crystal	space group	case	functional	remark	result
Ti2SnC	P63/mmc	(0001) surface	ML-r²SCAN	-	surface energy σ 1.90 J/m^2
calcium titanate	Pm-3m, #221	(1 0 0) face	ML-r2SCAN+rVV10	-	surface energy σ 1.36 J/m^2
Ag(110) contact to ML Bi2Te3	-	-	ML-r2SCAN+rVV10 with HSE06 band edges	this method failed a lab check	φBn -0.84 eV
interface of AlGaSb (Al content 12.5%) with InGaAs (In content 62.5%) on a (001) InP substrate	-	-	ML-HSE06 + spin-orbit coupling	this method failed a lab check	ΔEc (In0.625Ga0.375As relative to Al0.125Ga0.875Sb) -0.96 eV
interface between crystalline W3AlN4 and a-HfO2	-	-	ML-r²SCAN	a learned potential made the glass	rigid work of separation 2.11 J/m^2
amorphous Hf84Fe11Ge5 oxide	-	-	ML-r2SCAN with HSE06's shift	a learned potential made the glass; this method failed a lab check	predicted Tauc-plot optical bandgap 4.65 eV
non-crystalline Te-Se-Sb (34 at.% Se and 29 at.% Sb, balance Te)	-	-	ML-r2SCAN with HSE06's shift	a learned potential made the glass; this method failed a lab check	predicted Tauc-plot optical bandgap 0.78 eV
amorphous Ni57Hf26P17	-	-	ML-r²SCAN	a learned potential made the glass	formation energy per atom (E_form) -0.62 eV atom⁻¹
Ag2BaSiTeS3	C2/c	-	ML-HSE06	-	high-frequency dielectric constant 5.91
Cu3Te2Se	P-3m1	(11-20) surface	ML-r²SCAN	-	workfunction 5.09 eV
polar orthorhombic ZrO2(110) deposited on rhombohedral InSe(0001)	-	-	ML-r2SCAN+rVV10	this method failed a lab check	work of separation 0.39 J/m^2
interface of GaAsP (P content 18.75%) with InP on a (110) InP substrate	-	-	ML-HSE06 + spin-orbit coupling	this method failed a lab check	ΔEv (GaAs0.8125P0.1875 relative to InP) 0.54 eV